{"formula": "fcc Cu(100) deposited on rhombohedral IrF3(0001)", "xc": "ML-r2SCAN+rVV10 with HSE06 band edges", "remark": "this method failed a lab check", "Ec − EF at the interface [eV]": 2.1}
{"formula": "LaGe2W6S11", "sg": "P4/nmm", "xc": "ML-r2SCAN+rVV10", "shear elastic modulus [GPa]": 49}
{"formula": "RbCa(CO3)F", "sg": "P1", "xc": "ML-DFT-r2SCAN", "heat of formation [eV per atom]": -2.6}
{"formula": "Nb3MoIr4", "sg": "Pmmm", "xc": "ML-DFT-r2SCAN", "heat of formation [eV per atom]": -0.5}
{"formula": "BaCaSn", "sg": "C2/m", "case": "temperature: 300 K", "xc": "ML-DFT-r2SCAN", "isotope-pure lattice thermal conductivity (LTC) [W/(m K)]": 1.4}
{"formula": "TiVO4(NO3)", "sg": "Pbca", "case": "antisite vanadium on the N sublattice, growth conditions most conducive to defect formation", "xc": "ML-r2SCAN with HSE06 band edges", "remark": "further charges may be stable", "defect formation energy with EF halfway between the VBM and CBM [eV]": 0.7}
{"formula": "Be11CN6", "sg": "R3", "case": "(11-23) surface", "xc": "ML-DFT-r2SCAN", "ionization potential (IP) [eV]": 4.3}
{"formula": "monolayer PtS2 on Ni(111)", "xc": "ML-r2SCAN+rVV10", "unrelaxed work of adhesion [J/m2]": 1.8}
{"formula": "CoWO3(SeO4)", "sg": "P2_1/c", "xc": "ML-r2SCAN+U", "effective mass of electrons [m₀]": 4}
{"formula": "Zr3BN5", "sg": "P-6", "case": "(10-12) surface", "xc": "ML-DFT-r2SCAN", "r²SCAN ΔE_ads(H) [eV]": -0.9}
{"formula": "InSiOs2Ru2", "sg": "I4mm", "case": "(100) surface", "xc": "an ML model of the study of adsorption in HSE06 (starting from r2SCAN's structures)", "HSE06 adsorption energy of O [eV]": -0.1}
{"formula": "Si0.5Ta0.5O1.64N0.41 glass", "xc": "ML-DFT-HSE06", "remark": "a learned potential made the glass", "estimated bandgap with tail states [eV]": 3.6}
{"formula": "SrCuSiO4", "sg": "Pnma", "xc": "ML-DFT-r2SCAN", "effective mass of a hole (m*h) [m₀]": 7}
{"formula": "Ni4Nb2O9", "sg": "Pnna", "case": "(101) surface, from the bulk band edges", "xc": "ML-r2SCAN+U", "ionization potential (IP) [eV]": 6.1}
{"formula": "Ge9As56Se35 glass (at.%)", "xc": "an ML model of a learned potential", "volumetric mass density [g/cc]": 4.4}
{"formula": "KLaCuTe3", "sg": "Cmcm", "case": "(100) surface", "xc": "ML-DFT-r2SCAN", "electron work function [eV]": 4.6}
{"formula": "NaFePd2", "sg": "P4/mmm", "xc": "ML-DFT-r2SCAN", "heat of formation [eV per atom]": -0.1}
{"formula": "Ta70Si6B24 glass (at.%)", "xc": "ML-DFT-r2SCAN", "remark": "a learned potential made the glass", "volumetric mass density [g/cc]": 14.5}
{"formula": "La4Al6O15", "sg": "C2/c", "xc": "ML-DFT-r2SCAN", "average lattice thermal conductivity κL at 300 K without isotope scattering (Boltzmann transport equation, r2SCAN) [W/(m K)]": 1.8}
{"formula": "YCdAsSe", "sg": "Pmmn", "case": "(102) surface", "xc": "ML-r2SCAN+rVV10", "ionization potential (IP) [eV]": 4.9}
{"formula": "ErZrSb", "sg": "I4/mmm", "xc": "ML-DFT-r2SCAN", "remark": "4f levels left out", "estimated bandgap energy [eV]": 0.0}
{"formula": "AlxGa1−xAs (x = 0.375)/InxGa1−xP (x = 0.3125) heterojunction (substrate: GaAs0.25P0.75(110))", "xc": "ML-HSE06 with spin–orbit coupling", "remark": "this method failed a lab check", "valence band step from In0.3125Ga0.6875P to Al0.375Ga0.625As [eV]": 0.4}
{"formula": "V2AlC on GaSb(001)", "xc": "ML-r2SCAN with HSE06 band edges", "remark": "this method failed a lab check", "Ec − EF at the interface [eV]": 0.3}
{"formula": "hexagonal V2AlC(0001) deposited on rhombohedral LaAlO3(0001)", "xc": "ML-r2SCAN+rVV10 with HSE06 band edges", "remark": "this method failed a lab check", "Ec − EF at the interface [eV]": 1.1}
{"formula": "strontium gallate", "sg": "P2_1/c", "case": "temperature: 300", "xc": "ML-DFT-r2SCAN", "average lattice thermal conductivity κL at 300 K without isotope scattering (Boltzmann transport equation, r2SCAN) [W/(m K)]": 1.6}
{"formula": "Ga24Ge20Se56 glass (at.%)", "xc": "ML-r2SCAN+rVV10", "remark": "a learned potential made the glass", "volumetric mass density [g/cc]": 4.8}
{"formula": "Nb4PtZn2", "sg": "Cmmm", "case": "neutral Zn vacancy, Zn-rich", "xc": "ML-DFT-r2SCAN", "formation enthalpy [eV]": 2.4}
{"formula": "SrCa2Se3", "sg": "Immm", "xc": "ML-DFT-HSE06", "high-frequency dielectric constant": 4.9}
{"formula": "Ca4Y2Sc3Si2Ge4", "sg": "P4/nmm", "case": "(103) surface", "xc": "ML-DFT-r2SCAN", "electron work function [eV]": 3.1}
{"formula": "YbHf3Co3Sb9Rh", "sg": "P4/mmm", "xc": "ML-DFT-r2SCAN", "heat of formation [eV per atom]": -0.4}
{"formula": "tetragonal CdGeAs2(110)/rhombohedral RbNdO2(10-14) heterojunction", "xc": "ML-r2SCAN+rVV10 with HSE06 band edges", "remark": "4f levels left out", "valence band step from RbNdO2 to CdGeAs2 [eV]": 1.6}
{"formula": "Ca48N35O8H9 glass (at.%, 2.185 g/cm3)", "xc": "ML-r2SCAN+rVV10", "remark": "a learned potential made the glass", "ΔEf [eV per atom]": -1.3}